Values estimated by a neural network for possibly hypothetical materials

Formula; Space group; Case; Method; Remark; Result
a-Al₂O₃–Y₂O₃–SiO₂ (58.3 mol% Al₂O₃, 26.9 mol% Y₂O₃, 14.8 mol% SiO₂); -; -; ML-r2SCAN+rVV10; a learned potential made the glass; formation energy -3.40 eV/atom
rhombohedral SrV₂CdB₈O₁₉; R3c; -; ML-r2SCAN meta-GGA; -; mean electron mass 30 electron masses
orthorhombic Hf₂Ni₃Si₄; Cmce; -; ML-r2SCAN meta-GGA; -; plasma frequency 3.10 eV
hexagonal MoTe₂; P6₃/mmc; vacancy on the Te sublattice, in the growth regime where the defect forms most readily; ML-r2SCAN+rVV10 with HSE06 band edges; further charges may be stable; formation energy with Fermi level in mid gap 2.50 eV
hexagonal SiC; P6₃mc; Ga replacing Si; ML-r2SCAN with HSE06 band edges; further charges may be stable; transition level above valence band (0/-1) 0.32 eV
orthorhombic CoNiGa₂; Cmcm; -; ML-r2SCAN meta-GGA; -; plasma frequency 5.08 eV
cubic CaAg; Fm3̄m; -; ML-r2SCAN meta-GGA; -; resistivity at 300 K 10.3 μΩ cm
rhombohedral ScInF₆; R3̄; -; ML-r2SCAN meta-GGA; -; hole mass 7.9 m_e
orthorhombic CdSbS₂Cl; Pnma; O replacing S, in the growth regime where the defect forms most readily; ML-r2SCAN with HSE06 band edges; further charges may be stable; formation energy with Fermi level in mid gap 0.66 eV
monoclinic Ag₃Sn₃Bi₃P₂Pd₂S₁₁; C2/m; -; ML-r2SCAN+rVV10; -; hole mass 0.86 m_e
Hf2Zr5B4N4; R-3m; (01-18) surface; ML-RPBE; -; adsorption energy of C by RPBE 1.04 eV
B2SbN; I-42d; (001) surface, from the bulk band edges; ML-HSE06 hybrid DFT; -; ionization potential 4.99 eV
junction between InGaAs (In content 56.25%) and ZnMgSe (Zn content 18.75%) on a (001) Si substrate; -; -; ML-HSE06 with spin–orbit coupling; this method failed a lab check; electron barrier from the first layer into the second 0.57 eV
rhombohedral KDySe₂; R3̄m; -; ML-HSE06 hybrid DFT; -; electronic permittivity 4.92
tetragonal K₂BaNp₂O₇; I4/mmm; -; ML-r2SCAN meta-GGA; -; hole mass 3.7 m_e
(310) monoclinic Ru₈C₂N₃ surface; C2/m; -; ML-r2SCAN meta-GGA; -; surface energy 2.13 J/m²
triclinic Ca₂MnNbO₆; P1̄; -; ML-r2SCAN+U; -; predicted band gap 1.11 eV
tetragonal Ni₂B(101)/orthorhombic Mg₂SiO₄(100) interface; -; -; ML-r2SCAN+rVV10 with HSE06 band edges; this method failed a lab check; electron barrier 3.34 eV
trigonal PtAl₄Ge₅; P3̄m1; -; ML-r2SCAN meta-GGA; -; predicted band gap 0.00 eV
rhombohedral Ag₂₄TeS₇F₈; R3; N replacing Te; ML-DD-RSH-CAM; further charges may be stable; transition level above valence band (0/-1) 0.96 eV
triclinic BaAg₂Te₂; P1̄; -; ML-r2SCAN+rVV10; -; bulk modulus 38.8 GPa
tetragonal Nb₃Si₂(100)/monazite-type LaVO₄(001) interface, fit 3; -; -; ML-r2SCAN+rVV10 with HSE06 band edges; this method failed a lab check; electron barrier 0.68 eV
a-Nb₂O₅–SiO₂–GeO₂ (63.9 mol% Nb₂O₅, 23 mol% SiO₂, 13.1 mol% GeO₂); -; -; ML-r2SCAN with HSE06's shift; "a learned potential made the glass; this method failed a lab check"; predicted Tauc gap 4.27 eV
Sb(0001) on top of C-terminated Ti₃AlC(001) (antiperovskite type); -; -; ML-r2SCAN+rVV10; this method failed a lab check; work of separation 1.24 J/m²
(101̄0) hexagonal Lu₄AlP₃ surface; P6₃/mmc; -; ML-r2SCAN+rVV10; -; work function 3.65 eV
a-W₁₂B₃₈N₅₀ (at.%); -; -; ML-r2SCAN meta-GGA; "a learned potential made the glass; the modulus is about 15% above a fully relaxed glass's"; Young's modulus 157 GPa
a-Ge₆Sb₁₁Se₈₃ (at.%); -; -; ML-r2SCAN+rVV10; a learned potential made the glass; Young's modulus 14.1 GPa
cubic La₄RhRu₂; Im3̄; -; ML-r2SCAN meta-GGA; -; plasma frequency 2.48 eV
ZnO(0001)/Ti₃Cu₄ interface; -; -; ML-r2SCAN meta-GGA; -; interface energy -3.01 J/m²
orthorhombic TiRu₂O₆; Cmmm; -; ML-r2SCAN meta-GGA; without LO-TO splitting; top optical phonon 751 cm⁻¹
monolayer GaSe supported on Ta₂Se; -; -; ML-r2SCAN+rVV10; -; unrelaxed work of separation 0.28 J/m²
(101̄0) trigonal CsLuW₂O₈ surface; P31c; -; ML-r2SCAN+rVV10; -; ionization potential 7.49 eV